Estimated by a model fitted to DFT

NiAl(110)/CoGe2(111) | estimated r²SCAN+rVV10 | work of separation 2.4 J/m²
Fm-3m Co2MnSn(111) on P42/mmc PtS(101) | estimated r²SCAN+rVV10 (remark: this method failed a lab check: work of separation) | work of separation 2.6 J/m²
BiTi8O7(010)/TiAl3(001) | estimated r²SCAN+rVV10 | work of separation 2.2 J/m²
P-31m PbSb2O6(11-20) on P212121 BaSiO3(001) | estimated r²SCAN+rVV10 | work of separation 1.3 J/m²
TbZn(100)/SiO2(001) [I-42d] | estimated r²SCAN+rVV10 (remark: this method failed a lab check: work of separation) | work of separation 3.4 J/m²
As2O5(100)/TmOI(001) | estimated r²SCAN+rVV10 | work of separation 0.3 J/m²
TaGe2(0001)/MgPd(111) | estimated r²SCAN+rVV10 | work of separation 2.8 J/m²
CoB(110)/LaZn(100) | estimated r²SCAN+rVV10 | work of separation 3.8 J/m²
CoSn(10-10)/TiC(100) | estimated r²SCAN+rVV10 | work of separation 2.2 J/m²
Pnma MoO3(100) on R-3m NaN3(01-12) | estimated r²SCAN+rVV10 | work of separation 0.4 J/m²
R3m KNO3(11-20) on I-42d CuGaSe2(101) | estimated r²SCAN+rVV10 | work of separation 0.4 J/m²
Imm2 Cu2GeTe3(121) on P63/mmc Co(0001) | estimated r²SCAN+rVV10 | work of separation 2 J/m²
R-3m Sb(0001) on Fm-3m MgSe(100) | estimated r²SCAN+rVV10 (remark: this method failed a lab check: work of separation) | work of separation 0.4 J/m²
Ir2P(100)/Tm(10-10) | estimated r²SCAN+rVV10 | work of separation 5.2 J/m²
Rh(001) on an Al2SiO5(001) (andalusite structure) substrate | estimated r²SCAN+rVV10 (remark: this method failed a lab check: a work of adhesion's change between two substrates) | work of separation 1.2 J/m²
Nb3Sn(111)/hexagonal ZnS(0001)A [4H polytype] | estimated r²SCAN+rVV10 (remark: this method failed a lab check: work of separation) | work of separation 2.5 J/m²
R32 Ni3S2(21-31) on P21/m MoTe2(001) | estimated r²SCAN+rVV10 | work of separation 0.3 J/m²
Sm(0001)/LaTe(100) | estimated r²SCAN+rVV10 | work of separation 1.3 J/m²
Tm(0001)/KHoS2(10-11) | estimated r²SCAN+rVV10 (remark: this method failed a lab check: work of separation) | work of separation 1.5 J/m²
Al(100)/Ti2O(01-11) | estimated r²SCAN+rVV10 | work of separation 2.6 J/m²
Ru7B3(0001)/Ir(111) | estimated r²SCAN+rVV10 | work of separation 5.2 J/m²
NiSb2(010)/YIr2(111) | estimated r²SCAN+rVV10 | work of separation 2.3 J/m²
Zr(0001) on an Al-ended Ti3AlC2(0001) (312 MAX structure) substrate | estimated r²SCAN+rVV10 (remark: this method has passed no lab check, and failed one on pairs that react) | work of separation 3.5 J/m²
AlAs(111)A/BeTe(111)B | estimated r²SCAN+rVV10 | work of separation 2.1 J/m²
K(110) on a B-ended MoB2(0001) (rhombohedral MoB2 structure) substrate | estimated r²SCAN+rVV10 (remark: this method has passed no lab check, and failed one on pairs that react) | work of separation 1.7 J/m²
ThGe(100)/PtGeSe(010) | estimated r²SCAN+rVV10 (remark: this method failed a lab check: work of separation) | work of separation 1.4 J/m²
fcc Co(111)/CuAu3(100) | estimated r²SCAN+rVV10 | work of separation 3.4 J/m²
Im-3m W(110) on Fm-3m InTe(111) | estimated r²SCAN+rVV10 | work of separation 2.3 J/m²
TaN(10-10) [P-62m]/Al4C3(0001) | estimated r²SCAN+rVV10 (remark: this method failed a lab check: work of separation) | work of separation 2.9 J/m²
TiTe2(0001)/FePt(001) | estimated r²SCAN+rVV10 | work of separation 1.5 J/m²
Fm-3m Ir(111) on Pmn21 AgCd2GaS4(100) | estimated r²SCAN+rVV10 (remark: this method failed a lab check: work of separation) | work of separation 1.8 J/m²
P-3m1 SrZn2As2(0001) on I-42d AgInSe2(101) | estimated r²SCAN+rVV10 | work of separation 0.6 J/m²